Output of a DFT surrogate for real and hypothetical materials (not simulated directly):

a-Zr0.63Hf0.37O0.53N0.98; ML-r²SCAN+rVV10 (remark: a learned potential made the glass); ΔE_f: -2.38 eV per atom
AgLiAl2Te4 [I-4]; ML-r²SCAN+rVV10; average linear thermal expansivity at T = 300 K: 7.9 ppm/°C